Values estimated by a neural network for materials that may not exist:

| Formula | Space group | System | Method | Remark | Result |
|---|---|---|---|---|---|
| melt-quenched amorphous Ge–Si–Te–S (22 at.% Ge, 31 at.% Si, 37 at.% Te and 10 at.% S) | - | - | ML-r2SCAN+rVV10 | a learned potential made the glass | mass density ρm 4.2 g/cm^3 |
| Ce(001)–Sr-ended orthorhombic perovskite-structured SrHfO3(101) interface | - | - | ML-r2SCAN+rVV10 with HSE06 band edges | - | ΦBn 1.2 eV |
| melt-quenched amorphous Bi0.48B0.29Sr0.23Ox | - | - | ML-r2SCAN+rVV10 | a learned potential made the glass | mass density ρm 6.4 g/cm^3 |
| NbMnIr | Imma | - | ML-DFT (r2SCAN) | - | shear modulus G 115 GPa |
| a-SiO2/a-HfO2 (oxide layer: 75% La + 25% Ti) | - | - | ML-DFT (r2SCAN) | a learned potential made the glass; this method failed a lab check; the HfO2 is largely crystalline | ΔVT -0.50 V |
| AuIn3O6 | P-1 | at 300 K | ML-DFT (r2SCAN) | - | isotopically pure κph 8 W/m·K |
| Sc4InN5 | I4/mmm | - | ML-DFT (r2SCAN) | - | formation enthalpy -1.7 eV atom⁻¹ |
| Cu2MoO4 | Cmm2 | - | ML-PBEsol+U | without LO-TO splitting | top zone-centre optical mode 845 cm⁻¹ |
| Sr6Ca2Al2Ga9Si8 | R3m | - | ML-DFT (r2SCAN) | - | formation enthalpy -0.5 eV atom⁻¹ |
| ScCo2Ge3 | Cmcm | - | ML-DFT (r2SCAN) | - | compression modulus 135 GPa |
| Ni2PdCl2F14 | P1 | - | ML-DFT (r2SCAN) | - | compression modulus 20 GPa |
| AgIn2Ga | P4/mmm | (001) surface | ML-DFT (r2SCAN) | - | surface energy 0.4 J/m2 |
| amorphous Si69Hf17B14 oxide | - | - | ML-r2SCAN with HSE06's shift | a learned potential made the glass; this method failed a lab check | predicted E_Tauc 6.5 eV |
| melt-quenched amorphous La-Te-O-N (cation ratio La:Te = 63:37, N/(N+O) = 0.21) | - | - | an ML model of a learned potential | - | ρ_mass 5.6 g/cm^3 |
| Hg2Se | Cmcm | - | ML-r2SCAN+rVV10 | - | average linear thermal expansion coefficient at 300 K 20 ×10⁻⁶ K⁻¹ |
| melt-quenched amorphous silicon-boron (73 at.% Si and 27 at.% B, density 2.189 g/cm³) | - | - | ML-r2SCAN+rVV10 | a learned potential made the glass | energy of formation 0.3 eV atom⁻¹ |